Machine-learning estimates, not calculations

beta-Si3N4 (P63/m), Be on Si's site next to Mg on Si's site by surrogate HSE06 hybrid DFT => binding energy (positive if they attract) (Be_Si(-1) + Mg_Si(-1) → Be_Si–Mg_Si(-2)) 0.2 eV
2H-AlN, In–C defect pair (In$_{\mathrm{Al}}$–C$_{\mathrm{Al}}$) by surrogate HSE06 hybrid DFT => binding energy (positive if they attract) (between neutral defects) 0.4 eV
alpha-SnO (No. 129), K–Al defect pair (K$_{\mathrm{Sn}}$–Al$_{\mathrm{Sn}}$) by ML-predicted HSE06 hybrid DFT => binding energy (positive if they attract) (Al_Sn(+1) + K_Sn(-1) → Al_Sn–K_Sn(0)) 0.54 eV
m-HfO$_2$, Na–B defect pair (Na$_{\mathrm{Hf}}$–B$_{\mathrm{Hf}}$) by ML-predicted HSE06 hybrid DFT => binding energy (positive if they attract) (B_Hf(0) + Na_Hf(-1) → B_Hf–Na_Hf(-1)) 1.65 eV